Compound & Symmetry & Case & Theory & Remark & Result \\
\hline
Ba4In6Se6SO6 & C2 & - & ML-HSE06 & - & optical dielectric constant 4.82 \\
Sb2S3 & P21/c & - & ML-r2SCAN+rVV10 & - & formation energy -0.30 eV per atom \\
RhInS3 & I41/amd & (001) surface & ML-r2SCAN+rVV10 & - & ionisation energy 5.56 eV \\
C18H16MnN5O4 & P-1 & - & ML-r2SCAN+rVV10 & - & electron effective mass m* 12.3 m₀ \\
Li5Ga10Nb3V2N20 & P21 & - & ML-r2SCAN & - & ε(0) 12.7 \\
RuS2 & P31m & - & ML-r2SCAN & - & r2SCAN high-frequency relative permittivity 15.7 \\
Mg2SiO4 (dimagnesium silicate) & Pnma & interstitial H atom, in the growth limit that most favours this defect & ML-r2SCAN with HSE06 band edges & further charges may be stable & formation energy for E_F in the middle of the band gap 1.51 eV \\
In31VN32 & Pm-3m & neutral N vacancy, N-rich & ML-r2SCAN & - & E_f 0.04 eV \\
ZnF2 (zinc(II) fluoride) & I41/amd & F(i) migration, ion charge: -1, path: the easiest & ML-HSE06 on a learned potential's paths & - & activation barrier for hopping 0.06 eV \\
Zr2O(AsO4)2 & Cmce & - & ML-r2SCAN & - & r2SCAN high-frequency relative permittivity 3.48 \\
Ti5VIn12Mo2 & Cmmm & - & ML-r2SCAN & - & predicted bandgap 0.00 eV \\
K/BeTe (110) metal-semiconductor junction & - & - & ML-r2SCAN & - & interfacial energy -1.65 J m⁻² \\
Ge2CuIn & P4/mmm & (001) slab & ML-r2SCAN & - & surface energy 0.53 J m⁻² \\
RaMnO3 & Pnma & (011) surface & ML-r2SCAN & - & ionisation energy 4.01 eV \\
RbLi2PO4 & Pna21 & - & ML-r2SCAN & - & ε(0) 6.6 \\
ZnBPSe & Pca21 & temperature: 300 & ML-r2SCAN+rVV10 & - & mean κ_lat at 300 K with no phonon–isotope scattering (r2SCAN phonon BTE) 21.1 W/(m K) \\